Estimates, from a fitted model

ML-estimated lattice constant a [Å]:
MnSn₂Se₄ [No. 227]: 7.95
Si0.49Ni0.51 [Fm-3m]: 4.355
YMnAgAs₂ [No. 164]: 4.276
MnPb [P63mc]: 5.204
CaH₅BrO₃ [No. 129]: 6.275
Co₂Sr [No. 227]: 7.33
Si₃P₄ [No. 176]: 9.04
Tb₂CdTe₄ [No. 227]: 12.32
Ce₀.₃Y₀.₇Sc₀.₈₈Sb [No. 139]: 4.406
K₃V₆N₁₁ [No. 198]: 7.42
NaCd₄Sb₃ [No. 194]: 4.616
Co₁₀LaPr [No. 191]: 6.33
CaAgF₃ [No. 221]: 4.266
Gd₂ReO₂ [No. 139]: 4.650
Ca5In3Cu [P63/mcm]: 9.47
ScBi2IS4 [P4/mmm]: 4.145
Cs₂MnS₃O₁₁ [No. 167]: 9.16
ErCo3P [Pm-3m]: 5.224
Ta₂SnC [No. 194]: 3.239
S4Tb3 [I-43d]: 8.13
La₂MgMnO₆ [No. 148]: 5.643
BaP₂Pd₂ [No. 123]: 4.230
LaRh₃O [No. 221]: 4.327
IrSn₁₃ [No. 226]: 8.17